{"formula": "In(110) [I4/mmm] on a BaMg₂Sb₂(0001) [P-3m1] substrate", "xc": "ML-r²SCAN+rVV10", "remark": "this method failed a lab check", "interfacial work of separation [J m⁻²]": 0.78}
{"formula": "BaZnO₂(01-12) [P3₁21] on a C(111) [Fd-3m] substrate, coincidence cell 2", "xc": "ML-r²SCAN+rVV10", "remark": "this method failed a lab check", "interfacial work of separation [J m⁻²]": 2.87}